Learned estimates of DFT results for real and hypothetical materials (not first-principles results):

crystal; symmetry; functional; remark; predicted E_g^dir (with SOC) [eV]
Cs1 Na2 P1; P6₃/mmc; ML-HSE; -; 1.10
Br6 Ca1 Pb2; R3̄m; ML-HSE; -; 3.03
Er1 Ga1 P2 S9 Sr1 Tl1; P2₁; ML-r²SCAN; 4f levels left out; 2.29
K1 O12 Te2 V3; P6₃; ML-r²SCAN; -; 2.81
Cl12 Ga6 I12 Mg2 Na3 Tl3; P4̄2₁m; ML-HSE; -; 3.17
Pb1 Pt1 Se1; P2₁3; ML-HSE; -; 0.73
Ag1 F5 Ge1; C2/c; ML-HSE; -; 4.10
In1 La3 S6; P2₁2₁2; ML-GW (G0W0 from r2SCAN); -; 2.22
KSn2(PO4)3; R-3c; ML-r²SCAN; -; 4.19
Au1 Ca2 N1; R3̄m; ML-HSE; -; 1.18
Ge1 S2 Se2 W1; Pmn2₁; ML-HSE; -; 1.31
B2 F2 O3 Zn1; P31m; ML-GW (G0W0 from r2SCAN); -; 9.07
Au2 Br11 Cs3; P2₁/c; ML-r2SCAN+rVV10; -; 1.48
Br4 K1 Rb2 Tl1; P2/m; ML-HSE; -; 4.39
Fe1 Pd1 Sb2 Zr2; I4̄2d; ML-r²SCAN; -; 1.11
Ca2Zr3SnBr10Cl2; Pmn21; ML-HSE; -; 1.87